Surrogate-model predictions

1. ZnSe in F-43m, P migration by the interstitial mechanism, zinc-blende, charge +1: estimated r2SCAN migration barrier 0.72 eV
2. GaP in F-43m, N migration by the vacancy mechanism, zinc-blende, on P's site, paired with a vacancy of P, charge +3: surrogate HSE06 migration barrier 2.32 eV
3. hexagonal Si₃N₄ in P6₃/m, #176, diffusion of interstitial zinc, β-phase, q=+1: ML-r2SCAN migration barrier 0.11 eV
4. Mo, vacancy-mediated lutetium diffusion on the molybdenum sublattice: surrogate r2SCAN migration barrier 1.66 eV
5. monoclinic indium gallium zinc oxide InGaZnO₄ in P2/m, #10, diffusion of interstitial silicon, ordered crystalline, q=+2: ML-estimated r2SCAN migration barrier 1.32 eV
6. hexagonal BN in P6₃/mmc, #194, diffusion of interstitial palladium, hexagonal, q=+2: ML-estimated r2SCAN migration barrier 0.42 eV
7. cadmium telluride CdTe, diffusion of interstitial palladium, q=+2: estimated r2SCAN migration barrier 0.57 eV
8. hexagonal SiC in P6₃mc, #186, vacancy-mediated arsenic diffusion on the carbon sublattice, 4H, q=0: ML-estimated HSE06 migration barrier 4.31 eV